Estimates for ideal, clean interfaces

orthorhombic Sr2SnS4(100) deposited on monoclinic InTaO4(110); estimated r²SCAN+rVV10; work of separation 1 J/m²
film of Os(0001) on NbB(010); estimated r²SCAN+rVV10 (remark: this method has passed no lab check, and failed one on pairs that react); work of separation 5.34 J/m²
cubic SrMg(100) deposited on hexagonal InGaO3(11-20); estimated r²SCAN+rVV10 (remark: this method failed a lab check: work of separation); work of separation 3.17 J/m²
tetragonal Sr2Nb5O9(001) deposited on zircon-type CaCrO4(101); estimated r²SCAN+rVV10 (remark: this method failed a lab check: work of separation); work of separation 1.64 J/m²
R-3m Pt2Te3(0001) on Fd-3m C(111); estimated r²SCAN+rVV10 (remark: this method failed a lab check: work of separation); work of separation 1.99 J/m²
film of Cu(111) on Y2Si2O7(111); estimated r²SCAN+rVV10 (remark: this method failed a lab check: a work of adhesion's change between two substrates); work of separation 0.79 J/m²
cubic NiAl(110) deposited on cubic Ge(110); estimated r²SCAN+rVV10 (remark: this method failed a lab check: work of separation); work of separation 2.12 J/m²
tetragonal MoSi2(101) deposited on tetragonal Hf3Ge2(110); estimated r²SCAN+rVV10; work of separation 3.64 J/m²